About these data: all values are estimated by a machine-learned model of the named method and are neither calculated nor measured. Some random noise has been added.

Evaluating the pairwise binding energy for the Li_Ge substitutional defect in the first coordination shell of La at a site normally held by Ge in SiGe, ordered as zinc blende (the real alloy is random) (remark: all defects neutral) with surrogate HSE06 gives 1.8 eV.
This section concerns a layer of TiAl(101) on a substrate of Ti-ended Ti5Si3(10-11) (Mn5Si3 structure) with Si at 0.78 monolayer coverage sandwiched between them (remark: not checked against measurements), whose interfacial work of separation (both surfaces relaxed, impurity retained by the one that binds it more strongly) in surrogate r2SCAN is 3.2 J/m².
With the surrogate HSE06 functional, the pairing energy (isolated neutral defects minus neutral pair, positive if bound) for the nearest-neighbour pair of one B atom in an interstitial position and Cl at a site normally held by O in La2O3 (P-3m1) works out to 1.2 eV.
The short answer is that the surrogate HSE06 defect-pair binding energy for a complex of Mn substituting for Ge and a single vacancy at nearest-neighbour separation in germanium (remark: all defects neutral) is 1.7 eV.
The entry for Ta(110) bonded to tetragonal zirconia-type HfO2(001) with a sheet density of 9.2e14 C atoms per cm² in between (remark: this method failed a lab check: a work of adhesion's change between two substrates) records the surrogate r2SCAN+rVV10 relaxed separation work (lower of the values for leaving the impurity on the film or on the substrate) as about 1.48 J/m2.
